crystal, symmetry, functional, result
Mg₃Au₄, I4/mmm, ML-r²SCAN, plasma frequency ω_p 7.11 eV
Sr4Cu3Ga, I4/mmm, ML-r²SCAN, plasma frequency ω_p 3.87 eV
Ba₄SBr₃, P2/c, "ML-r2SCAN, from the Fermi surface", direction-averaged plasma frequency 3.01 eV
La6CuIn2, Pm-3m, ML-r²SCAN, plasma frequency ω_p 2.61 eV
Y2Ir4CuGa3, I4/mmm, ML-r²SCAN, plasma frequency ω_p 3.61 eV
Li₂Ir₂Zn₃Ga, P-1, ML-r²SCAN, plasma frequency ω_p 4.93 eV
Eu₂In, Pnma, ML-r²SCAN, plasma frequency ω_p 1.56 eV
Dy₂MgAu₄In₃, P-4m2, ML-r²SCAN, plasma frequency ω_p 4.88 eV
LaCu₂Si₂, I4/mmm, ML-r²SCAN, plasma frequency ω_p 4.93 eV
Er7Rh2Te2, Imm2, ML-r²SCAN, plasma frequency ω_p 1.75 eV
Ca₂MgGa₃Au₁₂, P-3m1, ML-r²SCAN, plasma frequency ω_p 5.11 eV
Ca₆La₃Al₅Ni₁₈Ag₁₀, Immm, ML-r²SCAN, plasma frequency ω_p 2.81 eV
La8Ga3Fe7Co, I4cm, ML-r²SCAN, plasma frequency ω_p 1.53 eV
Zr₂Pd₂In, Amm2, ML-r²SCAN, plasma frequency ω_p 3.21 eV
Zr₅Co₂Ir, I4/mcm, ML-r²SCAN, plasma frequency ω_p 2.28 eV
Fe₇Co₆, R-3m, ML-r²SCAN, plasma frequency ω_p 5.38 eV